Neural-network predictions for known or invented materials.

| Crystal | Space group | System | Theory | Surface energy per unit area [J m-2] |
|---|---|---|---|---|
| Ta3B2C2 | P63/mmc | (10-11) surface | ML-r²SCAN | 2.9 |
| NbNi4Pd | F-43m | (111) surface | ML-r²SCAN | 2.4 |
| (312) tetragonal HfSr₃O₅ surface | #140 | - | ML-r²SCAN | 0.9 |
| (114) tetragonal Li₁₂Na₃CsGe₄O₁₆ surface | #87 | - | ML-r²SCAN | 0.8 |
| (100) orthorhombic InZn₂Mg₄ surface | #64 | - | ML-r²SCAN | 0.7 |
| (20-21) hexagonal SnTi₃ surface | #194 | - | ML-r²SCAN | 1.7 |
| Ag3MgAu6Al2Cu6 | Cm | (131) surface | ML-r²SCAN | 1.1 |
| (10-11) rhombohedral ZnAg₂Ca₄ surface | #166 | - | ML-r²SCAN | 0.6 |